Estimated by a model fitted to DFT

Within ML-predicted HSE06, Pt interstitial, q = +4 in zircon, ZrSiO4 is found to have a migration energy of 1.5 eV.
Within ML-estimated r2SCAN, N atom at an interstitial site, q = +3 in rhombohedral YOF is found to have a rate-limiting migration barrier of 1.22 eV.